Surrogate-model predictions for known or invented materials

According to ML-HSE06 + SOC, the In0.125Al0.3125Ga0.5625N/AlN heterojunction, pseudomorphic on AlN(0001) (remark: this method failed a lab check) has a CBO (AlN − In0.125Al0.3125Ga0.5625N) of 1.51 eV. According to ML-r²SCAN+rVV10, W (110) in contact with rock salt-type TaN (001) (remark: this method failed a lab check) has an ideal work of separation (W_sep) of 3.99 J/m². According to ML-r²SCAN+rVV10, amorphous Te0.63Sb0.22Ge0.15 (remark: a learned potential made the glass) has a mass density ρm of 5.72 g/cc. According to ML-HSE, monoclinic Ho5AsTe5 (space group C2/m, monoclinic) (remark: 4f levels left out) has an estimated bandgap of 0.00 eV. According to ML-r²SCAN+rVV10 with HSE06 band edges, Ni (111) in contact with NaF (001) has a Schottky barrier to the conduction band of 4.02 eV. According to ML-r²SCAN+rVV10, the (100) surface of K2Sr4Ti5O14Br2 (space group Fmm2) has an E_surf of 0.18 J/m². At the ML-r²SCAN level, monoclinic Dy2CoGe2 (space group C2/m, monoclinic) shows an enthalpy of formation of -0.78 eV atom⁻¹. At the ML-r²SCAN level, Hf2IrN (space group P63/mmc) shows an electrical resistivity at 300 K of 39.9 micro-ohm cm. At the ML-r²SCAN level, orthorhombic Sr19Sc7Sb7O41 (space group Pcca, orthorhombic) (at 300 K) shows a κ_lat without phonon-isotope scattering of 1.86 W m-1 K-1. At the ML-r²SCAN level, the (01-15) surface of BaIn2Sn2N2 (space group R-3m) shows an E_vac − EF of 3.48 eV. At the ML-r²SCAN+rVV10 level, amorphous Si47Ta26Mg16Ca11 oxynitride with 18% N (remark: a learned potential made the glass) shows a mass density ρm of 4.52 g/cc. At the ML-r²SCAN level, HfIn on amorphous ZrO2 (remark: a learned potential made the glass) shows a work per unit area to separate the interface without relaxation of 2.09 J/m².